Output of a DFT surrogate (not simulated directly):

- tetragonal La4Cr3Ge2N4 in I4/mmm: ML-r²SCAN E_f -1.07 eV atom⁻¹
- amorphous Ge52Sc39Al9 oxynitride with 50% N: ML-r²SCAN (remark: a learned potential made the glass) static relative permittivity 15.2
- monoclinic C10H14GeN6O4 in C2/c: ML-r2SCAN+rVV10 m_h 7.5 mₑ
- (1 0 -1) monoclinic Sr4ZrCo5Pb2 surface in Pm: an ML model of the study of adsorption in HSE06+D4 (starting from r2SCAN's structures) HSE06-D4 E_ad of H -0.83 eV
- P63/mmc InSe(0001) contacted by P63/mmc Hf3Al3C5(0001): ML-r2SCAN+rVV10 with HSE06 band edges (remark: this method failed a lab check) E_c − E_F at the interface 0.50 eV
- Sc3Mo electrode on a-ZrO2, interfacial oxygen 7 nm⁻²: ML-r²SCAN (remark: a learned potential made the glass; this method failed a lab check) effective workfunction Φ_eff 3.50 eV
- glassy Sn0.85Zr0.11Ga0.04O1.98: ML-r2SCAN+rVV10 (remark: a learned potential made the glass) material density 6.39 g/cc
- wurtzite-derived Mg2PN3, T = 300 K: ML-r²SCAN isotopically pure lattice thermal conductivity 29.0 W/mK